# Neural-network predictions for possibly hypothetical materials

Formula  Space group  Method  Volume [Å³/atom]
hexagonal Ni₃ZnGe₂  P6mm  ML-DFT-PBEsol  13